Estimated by a model fitted to DFT

According to ML-r2SCAN+rVV10, Sm2O2Te(101) covered by hexagonal NbN(10-10) (remark: this method failed a lab check: work of separation) has a work of separation per unit area of 0.95 J m-2. At the ML-r2SCAN+rVV10 level, Fm-3m Ca(111) on P6322 Ni3N(0001) shows a work of separation per unit area of 3.16 J m-2. At the ML-r2SCAN+rVV10 level, TiSi2(111) (Fddd) covered by Ru(10-10) shows a work of separation per unit area of 4.65 J m-2. At the ML-r2SCAN+rVV10 level, ZnO(11-20) covered by InF3(10-14) shows a work of separation per unit area of 1.31 J m-2. According to ML-r2SCAN+rVV10, Pm-3m YbHg(100) on P-4m2 InGaAs2(001) [zincblende (100)] (remark: this method failed a lab check: work of separation) has a work of separation per unit area of 2.07 J m-2. At the ML-r2SCAN+rVV10 level, BeF2(10-11) covered by NbTe4(100) (remark: this method failed a lab check: work of separation) shows a work of separation per unit area of 0.27 J m-2. At the ML-r2SCAN+rVV10 level, NaYS2(0001) covered by PtSi(101) (remark: this method failed a lab check: work of separation) shows a work of separation per unit area of 0.68 J m-2. According to ML-r2SCAN+rVV10, TlCl(110) covered by Mo2B(001) (remark: this method failed a lab check: work of separation) has a work of separation per unit area of 1.39 J m-2. At the ML-r2SCAN+rVV10 level, Fd-3m Bi2Ru2O7(100) on Fm-3m KCl(100) (remark: this method failed a lab check: work of separation) shows a work of separation per unit area of 0.46 J m-2. At the ML-r2SCAN+rVV10 level, Li(111) covered by Dy(0001) shows a work of separation per unit area of 1.35 J m-2. According to ML-r2SCAN+rVV10, Ta3N5(023) covered by TmNiSb(110) has a work of separation per unit area of 1.83 J m-2. At the ML-r2SCAN+rVV10 level, CuPd(110) on a WO3(001) (monoclinic tungsten trioxide structure) substrate (remark: this method failed a lab check: a work of adhesion's change between two substrates) shows an interface separation energy of 0.73 J m-2.